ML-r2SCAN+rVV10 with HSE06 band edges predicts that Ga(010) on CaF2(110) (fluorite structure) has an n-type Schottky barrier of 4.18 eV. ML-r2SCAN+rVV10 gives In(BH3)3Cl3 (space group #2) a m_e* of 1.28 m_e. ML-r²SCAN gives Hf6Cd4Tl2N3 (space group P3m1) an E_form of -0.83 eV atom⁻¹. ML-r2SCAN with HSE06 band edges predicts that a P-on-Si substitution (PSi) in AgCuCdSiS4 (space group #82) (in the growth limit that most favours this defect) (remark: further charges may be stable) has a formation energy ΔE_f with the Fermi level at the center of the bandgap of 0.83 eV.